Formula & Symmetry & System & Method & Result \\
\hline
ZnSiAsP & Cc & (010) surface, from the bulk band edges & ML-r²SCAN & E$_{vac}$ − E$_{CBM}$ 4.0 eV \\
V$_{6}$Te$_{7}$Se$_{4}$S & P3m1 & - & ML-r²SCAN+rVV10 & interband contribution to ε$_{2}$ at 1.25 eV 14 \\